All results below come from a machine-learned surrogate that estimates what the named method would give; none is a calculation or measurement. Some random noise has been added.

In this work, the relaxed work of separation (impurity left on the energetically preferred surface) for fluorite-structured CaF2 (111) covered first with N impurities at 5.6e14 cm⁻² and then with Ti (0001) (remark: not checked against measurements) at the surrogate r2SCAN level is 1.3 J m-2.
The value we adopt for the surrogate r2SCAN interfacial work of separation of a film of W (110) on tugarinovite-structured WO2 (111) with Mn at 1/2 monolayer coverage at the interface (remark: not checked against measurements) is 2.4 J m-2.
This section concerns Bi (0001) in contact with Al-terminated 211 MAX-structured Nb2AlC (0001) across an interface containing a sheet density of 8.8e14 H atoms per cm² (remark: not checked against measurements), whose relaxed separation energy per unit area in surrogate r2SCAN is 0.3 J m-2.
The entry for an overlayer of Tl (0001) on Ga2O3 (100) (β-gallia type) with N at 1.29 monolayer coverage at the buried interface (remark: this method failed a lab check: a work of adhesion's change between two substrates) records the surrogate r²SCAN+rVV10 relaxed work of separation (cost per unit area of detaching the film, with the impurity on the more favourable face) as 0.5 J m-2.
Surrogate r2SCAN | a film of Ag (111) on B-terminated aluminium diboride-structured TiB2 (0001) with an amount of B equivalent to 3/4 ML at the interface (remark: not checked against measurements) | interfacial work of separation | about 1.37 J m-2
When the interface between W (110) and cubic perovskite-structured SrMoO3 (110) containing 12.4 atoms/nm² of S (remark: not checked against measurements) is treated with surrogate r2SCAN, the relaxed work of separation is about 0.9 J m-2.
The surrogate r²SCAN+rVV10 value of the relaxed separation energy per unit area for the Ti (0001)/rutile-structured SnO2 (110) boundary decorated with Si at a dose of 4.7e14 cm^-2 (remark: this method failed a lab check: a work of adhesion's change between two substrates) is 4.5 J m-2.
